Machine-learning estimates, not calculations

Calculations on a TiC(100)/Ta₃AlC₂(0001) junction with ML-estimated r²SCAN+rVV10 yield a work of separation of 4.25 J/m².